Within ML-r²SCAN+rVV10 with HSE06 band edges, Au(111) on KBr(110) (rock salt structure) is found to have an n-type SBH of 3.06 eV.

Within ML-DFT (r2SCAN), Cu2GeMgSe4 (I-42m) (temperature: 300) is found to have an average lattice thermal conductivity κ_L at 300 K without isotope scattering (Boltzmann transport equation, r2SCAN) of 4.9 W m⁻¹ K⁻¹.

GeY2 (Ima2) was studied in ML-DFT (r2SCAN), where its shear modulus G equals 41.0 GPa.

Within ML-HSE06+SOC, In0.875Al0.125P/MgS on Si0.125Ge0.875(110) (remark: this method failed a lab check) is found to have a valence band offset ΔE_v (positive if lower in MgS) of 2.28 eV.

F2Hf2MoO6 (Cmm2) was studied in ML-DFT (r2SCAN), where its bulk modulus equals 166 GPa.

amorphous Ge16As10Se42Ti32 was studied in ML-r²SCAN+rVV10 (remark: a learned potential made the glass), where its formation energy per atom (E_form) equals -0.68 eV/atom.

The (021) surface of Co3Cu4Si3Au2S12 (Pmn21) was studied in ML-DFT (r2SCAN), where its IP equals 5.39 eV.

A dilute Sb solute in Sc (Pm-3n) was studied in ML-DFT (r2SCAN), where its enthalpy of dissolution of the solute from its elemental form equals -2.41 eV.

Within ML-hybrid DFT (HSE06), amorphous La45Si36Al19 oxide (remark: a learned potential made the glass) is found to have an estimated band gap including tail states of 5.61 eV.

Within ML-DFT (r2SCAN), the (112) surface of AgCa2LaTe4 (P2/m) is found to have an IP of 4.78 eV.

InB3N4 (Cm) was studied in ML-DFT (r2SCAN), where its electronic part of the relative permittivity at the r²SCAN level equals 4.98.

Within ML-DFT (r2SCAN), a-SiMgLaOx (Si:Mg:La = 57:27:16) (remark: a learned potential made the glass) is found to have a formation energy per atom (ΔE_f) of -3.07 eV/atom.

Within ML-HSE06+SOC, In0.1875Ga0.8125As0.25P0.75/AlP0.9375As0.0625 on a (001) GaAs substrate (remark: this method failed a lab check) is found to have a valence band offset ΔE_v (positive if lower in AlAs0.0625P0.9375) of 0.59 eV.

Within ML-DFT (r2SCAN), a dilute Mo dopant in aluminum is found to have an enthalpy of dissolution of the solute from its elemental form of -0.88 eV.

a ScRe2/H-terminated diamond(001) Schottky junction was studied in ML-r²SCAN with HSE06 band edges (remark: this method failed a lab check), where its n-type SBH equals 3.96 eV.

Within an ML model of the study of adsorption in HSE06+D4 (starting from r²SCAN+rVV10's structures), the (041) surface of InRu5Tb2 (Pbam) is found to have a CO adsorption energy (HSE06+D4) of -2.93 eV.

Within ML-r²SCAN with HSE06 band edges, a VPt2/InAlAs2(001) Schottky junction (remark: this method failed a lab check) is found to have an n-type SBH of 0.65 eV.

Within ML-hybrid DFT (HSE06), nitrogen on the selenium site (N(Se)) in AgCdInSe3 (Cm) (remark: further charges may be stable) is found to have an ε(0/-1) − E_v of 0.04 eV.

a-TaAlLaOx (Ta:Al:La = 61:25:14) was studied in ML-r²SCAN+rVV10 (remark: a learned potential made the glass), where its mass per unit volume equals 6.74 g/cm³.

a V3Rh/SiGe(001) Schottky junction was studied in ML-DFT (r2SCAN), where its interfacial energy equals 0.58 J/m2.

Within ML-DFT (r2SCAN), Al7Cu3Ga4O18 (C2/m) is found to have a total (electronic + ionic) dielectric constant of 9.9.

Within ML-DFT (r2SCAN), the (010) surface of Cd2P6O17 (P21/c) is found to have an IP of 8.41 eV.

Within ML-r²SCAN+rVV10 with HSE06 band edges, a MoSi2(110) contact to 1L-ZrNCl (remark: this method failed a lab check) is found to have an n-type SBH of 0.11 eV.

Within an ML model of a dielectric-dependent hybrid+SOC, Bi0.5La0.5AlO3/LaAlO3 on a (001) Na0.5Ag0.5SbO3 substrate (remark: this method failed a lab check) is found to have a valence band offset ΔE_v (positive if lower in LaAlO3) of 0.20 eV.